Surrogate-model predictions

We ran ML-HSE06 on the (Ca_Al–N_i) defect complex in alpha-aluminium oxide in R-3c and found that its E_b for Ca_Al⁻¹ + N_i⁰ → (Ca_Al-N_i)⁻¹ (positive means attraction) is 0.31 eV. When the (Be_i–Cu_i) defect complex in β-gallia is calculated with surrogate HSE06, the E_b for Be_i⁺² + Cu_i⁺¹ → (Be_i-Cu_i)⁺³ (positive means attraction) is -0.44 eV. We ran ML-r2SCAN on interstitial tantalum diffusion in carborundum (SiC) in P6_3mc (4H, singly negative) and found that its migration barrier is 2.28 eV. When Re on Zr's site next to interstitial Co in HfZrO4 in Pc (an ordered alloy) is calculated with ML-estimated HSE06 (remark: shallow levels aren't counted), the trap depth E_c − E_t (+2/+1) is 2.14 eV. We ran surrogate HSE06 on the (Ag_Si–N_Si) defect complex in elemental silicon (Si) and found that its E_b for Ag_Si⁻¹ + N_Si⁰ → (Ag_Si-N_Si)⁻¹ (positive means attraction) is 2 eV. When interstitial rhenium diffusion in tin(II) oxide (SnO) in P4/nmm (tetragonal, singly positive) is calculated with ML-r2SCAN, the migration barrier is 1.24 eV. We ran surrogate HSE06 on the (Fe_Hf–N_O) defect complex in ferroelectric orthorhombic hafnium dioxide and found that its E_b for Fermi level at the host's own trapped hole's level (positive means attraction) is 0.54 eV. We ran ML-predicted r2SCAN on interstitial sulfur diffusion in carbon (C) in Fd-3m (diamond-cubic, doubly negative) and found that its migration barrier is 3.98 eV. We ran ML-HSE06 on the (V_O–V_O) defect complex in monoclinic zirconium oxide (remark: shallow levels aren't counted) and found that its trap level E_t − E_v (−1/−2) is 5.05 eV. We ran surrogate r2SCAN on Se migration by the interstitial mechanism in GeO2 in P42/mnm (rutile, charge +2) and found that its migration barrier is 1.08 eV. When the (Be_Al–Na_i) defect complex in aluminium nitride (AlN) is calculated with surrogate HSE06 (remark: shallow levels aren't counted), the trap level E_t − E_v (+1/0) is 0.38 eV. We ran ML-HSE06 on Al on W's site next to F on Se's site in 2H-WSe2 in P63/mmc and found that its E_b for neutral pair from neutral constituents (positive means attraction) is 2.05 eV. We ran ML-HSE06 on Sc on Ti's site next to W on Ti's site in rutile TiO2 in P42/mnm and found that its E_b for neutral pair from neutral constituents (positive means attraction) is 2.93 eV. We ran surrogate HSE06 on As on In's site next to Cl on P's site in zinc-blende InP in F-43m and found that its E_b for neutral pair from neutral constituents (positive means attraction) is 1.26 eV. We ran ML-estimated r2SCAN on interstitial boron diffusion in gallium monophosphide (GaP) (net charge 0) and found that its migration barrier is 0.94 eV. We ran ML-HSE06 on the (Al_Si–Ba_Si) defect complex in low quartz (silicon(IV) oxide) (remark: shallow levels aren't counted) and found that its trap depth E_c − E_t (−1/−2) is 4.11 eV.